Estimated by a model fitted to DFT

{"compound": "diamond cubic Si", "space_group": "Fd-3m", "system": "interstitial Co next to interstitial Mn", "method": "ML-predicted HSE", "binding energy (positive if they attract) (between neutral defects) [eV]": 0.75}
{"compound": "4H-silicon carbide", "system": "Li(C)-As(C)", "method": "ML-HSE", "binding energy (positive if they attract) (As_C(+1) + Li_C(-3) → As_C–Li_C(-2)) [eV]": 1.13}